These calculated values have been blurred a little, so none is exact

With approximate HSE06, we obtain for interstitial Sn diffusion in corundum Al₂O₃ (q=0) (remark: In r2SCAN a form with the displaced host atom further from the guest, or the host further rearranged, lies up to 0.4 eV below the lowest compact form) a migration barrier in all three dimensions of 2.02 eV.